Estimates, from a fitted model

# ML-estimated band gap [eV]; ML-estimated thermal conductivity [W/mK]; ML-estimated bulk modulus [GPa]
Ge0.9Sn0.1Se: 1.08, 0.91, 34
rhombohedral K2SrCr1.3S0.7O8 (R-3m, no. 166): 2.49, 1.56, 41
EuTe2BiO9: 3.06, 2.46, 100
BaZn0.9Cu0.1Se2O6: 3.29, 1.48, 40
Ge2.91Zn0.09As2: 0.93, 3.57, 47
monoclinic rubidium tin sulfide (Rb2SnS4) (C2/m, no. 12): 2.45, 0.81, 16
bismuth aluminum fluoride (BiAlF6): 5.84, 1.70, 20
Ca2CoAg2(SeO)2: 1.58, 1.47, 68